Surrogate-model predictions

Formula & Method & Remark & Work of interfacial separation [J/m2] \\
\hline
Fm-3m Pt(110) on F-43m LiZnP(110) & estimated r2SCAN+rVV10 & this method failed a lab check: work of separation & 3.18 \\
P6/mmm La₁₀Si₈O₃(101̄0)/Imm2 Cu₂GeTe₃(121) interface & estimated r2SCAN+rVV10 & - & 1.9 \\
R3̄m Ge₄As₂Te₇(0001)/I4₁/a BaMoO₄(112) interface & estimated r2SCAN+rVV10 & - & 0.37 \\
P4/nmm LaOCl(001)/P4/nmm SrHBr(001) interface & estimated r2SCAN+rVV10 & - & 0.62 \\
P4/mmm FePt(001) on P63/mmc PdTe(10-10) & estimated r2SCAN+rVV10 & - & 2.34 \\
Fm-3m Cu(100) on Pm-3m PaIr3(100) & estimated r2SCAN+rVV10 & - & 4.13 \\
Pm3̄m ScPd₃(100)/P6₃/mmc Er(101̄0) interface & estimated r2SCAN+rVV10 & - & 3.88 \\
I4/mcm CuAl2(110) on C2/m Nb6C5(110) & estimated r2SCAN+rVV10 & - & 2.89 \\